Neural-network predictions for materials that may not exist (not calculations):

Si-Al-Ta-O glass (cation ratio Si:Al:Ta = 86:10:4) by an ML model of a learned potential -> density ρ 2.4 g cm⁻³
S-Se-Si glass (36 at.% Se and 16 at.% Si, balance S) by an ML model of a learned potential -> density ρ 2.6 g cm⁻³
Al$_{44.4}$O$_{33.3}$N$_{22.2}$ glass by an ML model of a learned potential -> density ρ 3.0 g cm⁻³
amorphous As17Ga17Te66 by an ML model of a learned potential -> density ρ 5.4 g cm⁻³
Si$_{20.5}$Al$_{19.7}$O$_{38.3}$N$_{21.5}$ glass by an ML model of a learned potential -> density ρ 2.8 g cm⁻³
amorphous Ta38Si36La26 oxide by an ML model of a learned potential -> density ρ 5.5 g cm⁻³
amorphous As15Ga11Te74 by an ML model of a learned potential -> density ρ 5.5 g cm⁻³
amorphous Ge37Si19Sb29S15 by an ML model of a learned potential -> density ρ 4.6 g cm⁻³
Ge-Se glass (44 at.% Se, balance Ge) by an ML model of a learned potential -> density ρ 4.7 g cm⁻³
S-Ge glass (13 at.% Ge, balance S) by an ML model of a learned potential -> density ρ 2.2 g cm⁻³
Si$_{30.9}$Sc$_{7.2}$O$_{40.2}$N$_{21.6}$ glass by an ML model of a learned potential -> density ρ 2.8 g cm⁻³
S-As-Si glass (32 at.% As and 14 at.% Si, balance S) by an ML model of a learned potential -> density ρ 2.6 g cm⁻³
Si-Se-Sb glass (30 at.% Se and 27 at.% Sb, balance Si) by an ML model of a learned potential -> density ρ 4.2 g cm⁻³
Se-Ge-Sb glass (23 at.% Ge and 8 at.% Sb, balance Se) by an ML model of a learned potential -> density ρ 4.2 g cm⁻³
Se-Ge-Al glass (37 at.% Ge and 4 at.% Al, balance Se) by an ML model of a learned potential -> density ρ 4.4 g cm⁻³
La-Si-Ti-O glass (cation ratio La:Si:Ti = 49:36:15) by an ML model of a learned potential -> density ρ 4.7 g cm⁻³
Si-Sc-O glass (cation ratio Si:Sc = 82:18) by an ML model of a learned potential -> density ρ 2.4 g cm⁻³
S-Te-Ge glass (17 at.% Te and 14 at.% Ge, balance S) by an ML model of a learned potential -> density ρ 3.0 g cm⁻³
La-Mg-Si-O glass (cation ratio La:Mg:Si = 46:42:12) by an ML model of a learned potential -> density ρ 4.8 g cm⁻³
Ga$_{36.9}$La$_{6.5}$O$_{39.6}$N$_{17}$ glass by an ML model of a learned potential -> density ρ 4.8 g cm⁻³
S-Se-Si-Sb-Te glass (32 at.% Se, 6 at.% Si, 6 at.% Sb and 6 at.% Te, balance S) by an ML model of a learned potential -> density ρ 3.2 g cm⁻³
amorphous Te78Y17Al5 oxynitride with 26% N by an ML model of a learned potential -> density ρ 4.8 g cm⁻³
amorphous Si41Y39La20 oxynitride with 38% N by an ML model of a learned potential -> density ρ 4.7 g cm⁻³
Si-Sr-La-O glass (cation ratio Si:Sr:La = 66:18:16) by an ML model of a learned potential -> density ρ 3.4 g cm⁻³